Task: estimate the ML model of a dielectric-dependent hybrid + SOC result for AgTa0.25Nb0.75O3/KNbO3 on BiScO3(001) (remark: this method failed a lab check).
Answer: hole barrier from the first layer into the second 0.51 eV